Q: What does ML-r²SCAN give for Hf2ZrGe2N2 in P-3m1?
A: The density of states at the Fermi energy is 0.28 per eV per atom.

Task: estimate the ML-r2SCAN + SOC result for ZrVN3 in Pm-3m.
Answer: SOC-corrected r2SCAN band gap 0.2 eV